Machine-learning estimates, not calculations

[ML-HSE06] Si-I, copper atom at an interstitial site beside arsenic substituting for silicon (remark: shallow levels aren't counted): (+1/0) level measured from the valence band maximum = 0.76 eV
[ML-estimated HSE06] cubic scandium(III) oxide, Ge-for-Sc substitution adjacent to a vanadium interstitial defect (remark: shallow levels aren't counted): E(2-/-) - E_VBM = 4.99 eV
[estimated HSE06] w-AlN, Fe replacing an Al atom paired with Sr at an Al site (remark: shallow levels aren't counted): (+1/0) level measured from the valence band maximum = 0.68 eV
[surrogate HSE06] baddeleyite (ZrO2), Nb occupying one Zr site paired with Ta occupying one Zr site at nearest-neighbour distance (remark: shallow levels aren't counted): transition level for +2/+1 relative to the VBM = 3.63 eV
[estimated HSE06] 4H-SiC, nearest-neighbor pair of an extra, interstitial N atom and Cl replacing a C atom (remark: shallow levels aren't counted): transition level above valence band (+1/0) = 2.46 eV
[ML-predicted DFT-HSE06] β-gallium oxide, oxygen self-interstitial next to a vanadium interstitial (remark: shallow levels aren't counted): (1+/0) defect level above the top of the valence band = 3.05 eV
[ML-estimated DFT-HSE06] C (Fd-3m), Te on C's site next to vanadium (V, which isn't a vacancy) on C's site (remark: shallow levels aren't counted): transition level ε(2+/1+) measured from the VBM = 0.92 eV
[surrogate HSE06] zinc-blende ZnSe, nearest-neighbor pair of C at a Zn site and Al substituting for Zn (remark: shallow levels aren't counted): thermodynamic charge transition level (+1/-1) from the valence band = 1.86 eV
[ML-HSE06] θ-Al2O3, Ba_Al-O_i complex (remark: shallow levels aren't counted): transition level above valence band (-1/-3) = 3.98 eV
[ML-HSE06] ZnTe (F-43m), 1NN complex of the H interstitial with Ta substituting for Zn (remark: shallow levels aren't counted): energy of the 0/-1 transition above the valence band top = 2.11 eV
[surrogate HSE06] zinc-blende GaP (F-43m), single Fe atom replacing Ga and Zn substituting for Ga on neighbouring sites (remark: shallow levels aren't counted): thermodynamic charge transition level (0/-1) from the valence band = 0.19 eV
[estimated HSE06] rhombohedral LaAlO3, interstitial hydrogen beside molybdenum on the aluminum site (remark: shallow levels aren't counted): location of ε(+3/+2) above the valence band edge = 2.69 eV
[ML-estimated HSE06] A-La2O3, interstitial Cr in the first coordination shell of an extra N atom between lattice sites (remark: shallow levels aren't counted): transition level above valence band (+3/+2) = 2.19 eV
[surrogate HSE06] hafnon, HfSiO4, Nb_Si substitution next to Se replacing an O atom (remark: shallow levels aren't counted): ε(+2/+1) referenced to the valence band edge = 1.31 eV
[ML-estimated HSE06] c-In2O3, Cd on In's site next to interstitial F (remark: shallow levels aren't counted): thermodynamic -1/-2 level above the valence band = 1.54 eV
[ML-HSE06] bulk hexagonal BN, K on B's site next to Si on B's site (remark: shallow levels aren't counted): +3/+1 thermodynamic level (from VBM) = 0.05 eV